Estimates from a network trained on simulations (not first-principles results).

Calculations on a Ta4AlC3(0001) contact to cubic CdS(111)A with ML-r2SCAN+rVV10 with HSE06 band edges (remark: this method failed a lab check) yield an electron injection barrier of 0.19 eV.

Calculations on the (01-12) surface of LiRuF6 in R-3 with ML-r2SCAN+rVV10 yield an ionisation energy of 9.14 eV.

Calculations on Sc2Au4Zn3 in C2/m with ML-r²SCAN yield a K_0 of 118 GPa.

Calculations on a ScAu/Ga2AsP(110) Schottky junction with ML-r2SCAN with HSE06 band edges (remark: this method failed a lab check) yield an electron injection barrier of 0.89 eV.

With ML-r²SCAN, we obtain for Ca7Pt3N2 in Cmmm an E_form of -0.89 eV per atom.

With ML-DD-RSH-CAM, we obtain for a cerium-on-lanthanum antisite (Ce_{La}) in La2Ce2O7 in Fd-3m (remark: further charges may be stable) a transition level ε(-/0) measured from the VBM of 3.89 eV.

Calculations on CaCuAl3 in I4mm with ML-r²SCAN yield a modulus of rigidity (G) of 43.9 GPa.

Calculations on K(110) on Ru-ended RuSi(111) (caesium chloride structure) with ML-r2SCAN+rVV10 (remark: this method failed a lab check) yield a separation work of 1.26 J m⁻².

Calculations on Ti4GeN3 (10-10) in P63/mmc with ML-r2SCAN+rVV10 yield an E_vac − E_F of 3.21 eV.

With ML-r2SCAN+rVV10, we obtain for K2RuF8 in Cmmm an E_form of -2.33 eV per atom.

With ML-r²SCAN, we obtain for an Ag3Ba/a-Al2O3 stack (remark: a learned potential made the glass) a W_sep (unrelaxed) of 1.42 J m⁻².

With ML-r2SCANh, we obtain for Cu8In7AlTe8S8 in C2 an estimated VBM–CBM gap of 1.13 eV.

With ML-G0W0 with spin-orbit coupling, we obtain for WSeS in Pm an estimated VBM–CBM gap of 1.45 eV.

Calculations on BaAg2SiTe3S in P1 with ML-r2SCAN and r2SCAN+rVV10 yield a high-frequency relative permittivity of 7.66.

With ML-r2SCAN+rVV10 with HSE06 band edges, we obtain for a Mo2GaC(0001) contact to Gd3Ga5O12(110) (remark: this method failed a lab check; 4f levels left out) an electron injection barrier of 1.37 eV.

With ML-HSE, we obtain for Sm(NH2PO3)3·H2O (010) in P-1 (from the bulk band edges) (remark: 4f levels left out) an ionisation energy of 7.99 eV.

With ML-r²SCAN, we obtain for CaHf14Mg7Sc2Pd2Pt14 in I4/mmm a modulus of rigidity (G) of 50 GPa.

Calculations on the β-Al0.25In0.25Ga1.5O3/β-(In0.25Ga0.75)2O3 heterojunction, coherently strained to (010)-oriented β-In0.5Ga1.5O3 with an ML model of a dielectric-dependent hybrid + SOC (remark: this method failed a lab check) yield a VBM of β-Al0.25In0.25Ga1.5O3 relative to β-In0.5Ga1.5O3 of 0.02 eV.

Calculations on non-crystalline Ge0.08Si0.18As0.24S0.5 with an ML model of a learned potential yield a mass density (ρ) of 2.53 g/cm³.

Calculations on TaTiVPt14 in C2 with ML-r²SCAN yield a K_0 of 264 GPa.

Calculations on non-crystalline B0.78Ta0.22O1.72 with ML-r2SCAN+rVV10 (remark: a learned potential made the glass) yield a ΔE_form of -2.64 eV per atom.

Calculations on Cs3Rb3H10Pt2 in P4/mbm with ML-r²SCAN (remark: without LO-TO splitting) yield a top zone-centre optical mode of 2107 cm⁻¹.

Calculations on RaBi2S4 (10-10) in P-6 with ML-r2SCAN+rVV10 yield a surface energy σ of 0.50 J m⁻².

Calculations on Hf7Nb8B16Ru in P6mm with ML-r²SCAN yield an electrical resistivity at 300 K of 30.4 μΩ-cm.